compound & space group & method & remark & result \\
\hline
TiSnO$_4$ & P4$_2$/nmc, #137 & ML-r2SCAN, quasi-harmonic to first order & - & average linear CTE at 300 K (r2SCAN) 5.4 10⁻⁶/K \\
Al$_{0.0625}$Ga$_{0.9375}$As$_{0.625}$P$_{0.375}$/Al$_x$Ga$_{1-x}$As (x = 0.75) interface on GaAs(001) & - & ML-HSE06 + spin-orbit coupling & this method failed a lab check & CBO (second layer relative to the first layer) 0.00 eV \\
β-Al1.5In0.5O3/β-Ga2O3 on β-Al0.25Ga1.75O3(−201) & - & an ML model of a dielectric-dependent hybrid + spin-orbit coupling & this method failed a lab check & VBO (first layer relative to the second layer) -0.03 eV \\
stack of two VAgP$_2$Se$_6$ monolayers & - & ML-r2SCAN+rVV10 & this method failed a lab check & interfacial work of separation 0.263 J m⁻² \\